Surrogate-model predictions

Na$_{2}$Se(111) (Fm-3m) with a PbBi$_{2}$S$_{4}$(001) (Pnma) overlayer by surrogate r2SCAN+rVV10 → interfacial work of separation 0.3 J m⁻²
CoGa$_{3}$(111) (P4$_{2}$/mnm) with a Co(111) (Fm-3m) overlayer by surrogate r2SCAN+rVV10 → interfacial work of separation 3.2 J m⁻²
TaC(100) (Fm-3m) with a Gd$_{2}$BiO$_{2}$(103) (I4/mmm) overlayer by surrogate r2SCAN+rVV10 → interfacial work of separation 1.5 J m⁻²
P63/mmc BN(0001) on Immm CsS(011) by surrogate r2SCAN+rVV10 → interfacial work of separation 0.2 J m⁻²
NiSi$_{2}$(110) (Fm-3m) with a RuAl(110) (Pm-3m) overlayer by surrogate r2SCAN+rVV10 → interfacial work of separation 4.1 J m⁻²
W(110) (Im-3m) with a HfW$_{2}$(111) (Fd-3m) overlayer by surrogate r2SCAN+rVV10 → interfacial work of separation 6.5 J m⁻²
Pmn21 Cu2ZnSiS4(010) on P-3m1 SnS2(0001) by surrogate r2SCAN+rVV10 → interfacial work of separation 0.4 J m⁻²
YbHg(100) (Pm-3m) with a LaZn(100) (Pm-3m) overlayer by surrogate r2SCAN+rVV10 → interfacial work of separation 2.5 J m⁻²
TlCl(110) (Pm-3m) with a KErTe$_{2}$(10-14) (R-3m) overlayer by surrogate r2SCAN+rVV10 → interfacial work of separation 0.4 J m⁻²
FePt(100) (P4/mmm) with a V(111) (Im-3m) overlayer by surrogate r2SCAN+rVV10 → interfacial work of separation 6.1 J m⁻²
WC(10-10) (P-6m2) with a Sb$_{2}$Te(0001) (P-3m1) overlayer by surrogate r2SCAN+rVV10 → interfacial work of separation 1.1 J m⁻²
HfSe$_{3}$(101) (P2$_{1}$/m) with a Bi$_{2}$Al$_{4}$O$_{9}$(001) (Pbam) overlayer by surrogate r2SCAN+rVV10 → interfacial work of separation 0.3 J m⁻²